Neural-network predictions for real and hypothetical materials (not first-principles results).

Task: estimate the ML model of a dielectric-dependent hybrid + SOC result for the junction between β-Al<sub>0.5</sub>Sc<sub>0.25</sub>Lu<sub>1.25</sub>O<sub>3</sub> and β-(Al<sub>x</sub>Ga<sub>1−x</sub>)<sub>2</sub>O<sub>3</sub> (x = 0.125) on a (001) β-Ga<sub>2</sub>O<sub>3</sub> substrate (remark: this method failed a lab check).
Answer: electron barrier from β-Al<sub>0.5</sub>Sc<sub>0.25</sub>Lu<sub>1.25</sub>O<sub>3</sub> into β-Al<sub>0.25</sub>Ga<sub>1.75</sub>O<sub>3</sub> -1.73 eV

Q: What does ML-DFT (r2SCAN) give for Zr<sub>7</sub>Bi<sub>4</sub>RhPb<sub>7</sub> (Cmcm)?
A: The free-carrier plasma frequency is 2.68 eV.

Q: What does ML-DFT (r2SCAN) give for Hf8TeAu7S (P4/nmm)?
A: The electron-phonon resistivity at 300 K is 55 μΩ cm.

Q: What does ML-r2SCAN+rVV10 give for glassy germanium gallium zinc oxide (Ga/(Ge+Ga+Zn) = 0.29, Zn/(Ge+Ga+Zn) = 0.26) (remark: a learned potential made the glass)?
A: The ρ is 4.80 g/cm³.

Q: What does ML-r2SCAN+rVV10 give for a stack of two ZrGeTe<sub>3</sub> monolayers (remark: this method failed a lab check)?
A: The W<sub>sep</sub> is 0.307 J m-2.

Task: estimate the ML-DFT (r2SCAN) result for amorphous Ti43B36Ca21 (remark: a learned potential made the glass).
Answer: ρ 3.06 g/cm³

Q: What does ML-r2SCAN+rVV10 give for RbKNa2Te2 (P4mm) (at 300 K)?
A: The lattice thermal conductivity κ<sub>pure</sub> of isotopically pure material is 1.41 W/m-K.

Task: estimate the ML-HSE06 + SOC result for the junction between Al<sub>0.0625</sub>Ga<sub>0.9375</sub>As<sub>0.5625</sub>Sb<sub>0.4375</sub> and CdSe on a (001) GaSb substrate (remark: this method failed a lab check).
Answer: electron barrier from Al<sub>0.0625</sub>Ga<sub>0.9375</sub>As<sub>0.5625</sub>Sb<sub>0.4375</sub> into CdSe -0.23 eV

Q: What does ML-DFT (r2SCAN) give for the (001) surface of Tl8Ru8O27 (P-4m2)?
A: The work function Φ is 5.05 eV.

Task: estimate the ML-r2SCAN+rVV10 result for the Sb_S–S_Sb double antisite in Mg<sub>2</sub>Sb<sub>2</sub>S<sub>6</sub> (R-3) (charge: 0).
Answer: antisite pair formation energy (nearby sites) 3.11 eV

Task: estimate the ML model of a dielectric-dependent hybrid + SOC result for the junction between β-(Al<sub>x</sub>Ga<sub>1−x</sub>)<sub>2</sub>O<sub>3</sub> (x = 0.375) and β-(Al<sub>x</sub>In<sub>1−x</sub>)<sub>2</sub>O<sub>3</sub> (x = 0.75) on a (001) β-In<sub>2</sub>O<sub>3</sub> substrate (remark: this method failed a lab check).
Answer: hole barrier from β-Al<sub>0.75</sub>Ga<sub>1.25</sub>O<sub>3</sub> into β-Al<sub>1.5</sub>In<sub>0.5</sub>O<sub>3</sub> 0.33 eV

Task: estimate the ML-r2SCAN with HSE06 band edges result for Li on Zn's site in Zn3BeS4 (I-42m) (remark: further charges may be stable).
Answer: transition level ε(−1/0) measured from the VBM 0.32 eV

Task: estimate the ML-DFT (r2SCAN) result for PdPtAgBi (F-43m).
Answer: estimated bandgap energy 0.00 eV

Q: What does ML-DFT (r2SCAN) give for glassy silicon strontium lanthanum oxide (Sr/(Si+Sr+La) = 0.14, La/(Si+Sr+La) = 0.05) (remark: a learned potential made the glass)?
A: The ΔE<sub>form</sub> is -3.02 eV per atom.

Q: What does ML-DFT (r2SCAN) give for the (100) Ta<sub>2</sub>Si<sub>2</sub>O<sub>9</sub> surface (P2<sub>1</sub>/c)?
A: The E<sub>vac</sub> − E<sub>VBM</sub> is 8.23 eV.

Task: estimate the ML-DFT (r2SCAN) result for TaS2 on Si(111).
Answer: interfacial energy 0.34 J m-2

Q: What does ML-r2SCAN+rVV10 give for CoAl<sub>2</sub>Se<sub>4</sub> (Pna2<sub>1</sub>) (temperature: 300)?
A: The average lattice thermal conductivity κ<sub>L</sub> at room temperature without isotope scattering (Boltzmann transport equation, r2SCAN) is 6.9 W/m-K.

Task: estimate the ML-DFT (r2SCAN) result for Hf<sub>5</sub>Nb<sub>3</sub> (Im-3m).
Answer: compression modulus 121 GPa

Q: What does ML-DFT (r2SCAN) give for RhPt<sub>4</sub>Cu<sub>4</sub> (I4/mmm)?
A: The estimated bandgap energy is 0.00 eV.

Task: estimate the ML-hybrid DFT (HSE06) result for Sr2Fe3GeSi4 (P-4m2).
Answer: estimated bandgap energy 0.00 eV

Q: What does ML-DFT (PBEsol) give for SrCa<sub>2</sub>Zn<sub>2</sub> (Cmmm)?
A: The electron-phonon resistivity at 300 K is 22.1 μΩ cm.

Task: estimate the ML-r2SCAN+rVV10 with HSE06 band edges result for monolayer Sb2Te3 on ZrTe2 (remark: this method failed a lab check).
Answer: electron injection barrier 0.42 eV

Q: What does ML-r2SCAN with HSE06 band edges give for a substitutional Al impurity at the Si site in HgGe<sub>3</sub>Si<sub>4</sub>As<sub>2</sub> (C2) (remark: further charges may be stable)?
A: The transition level ε(0/+1) measured from the VBM is 0.01 eV.

Task: estimate the ML-r2SCAN+rVV10 result for VHTeSe (R3).
Answer: estimated bandgap energy 0.82 eV